Estimated by a model fitted to DFT

Q: What does estimated HSE06 give for Hf on Ga's site next to interstitial N in wurtzite GaN in P63mc?
A: The pairing energy for (Hf_Ga-N_i)⁰ formed from Hf_Ga⁺ + N_i⁻ (> 0 is attractive) is 1.47 eV.

Q: What does ML-HSE06 give for the B_Al-Sr_Al associate in w-AlN?
A: The pairing energy for (B_Al-Sr_Al)⁺ formed from B_Al⁰ + Sr_Al⁺ (> 0 is attractive) is 1.15 eV.

Q: What does ML-r²SCAN give for the Si–vacancy pair moving on the O sublattice in θ-Al2O3 (q=0)?
A: The migration barrier is 3.17 eV.

Task: estimate the surrogate HSE06 result for the Sn_C-C_i associate in 4H-SiC (remark: shallow levels aren't counted).
Answer: double donor level (2+/+) above Ev 1.37 eV